Estimates from a network trained on simulations for real and hypothetical materials

We ran ML-r²SCAN on the (20-21) surface of Sr3In3Ge7Mo2Pt6 (P-3m1) and found that its surface energy per unit area is 1.05 J/m².
When a tetragonal Ti5Si2Sb(103) slab (I4/mcm, tetragonal) is calculated with ML-PBEsol, the surface energy per unit area is 2.12 J/m².
We ran ML-r2SCAN+rVV10 on a tetragonal Li2TeI4(111) slab (I4/m, tetragonal) and found that its surface energy per unit area is 0.19 J/m².
When an orthorhombic SrHf2N3(102) slab (Fddd, orthorhombic) is calculated with ML-r²SCAN, the surface energy per unit area is 1.09 J/m².